monolayer Bi2Te3 on Pd(110); ML-r2SCAN+rVV10; unrelaxed work of adhesion 2.6 J/m2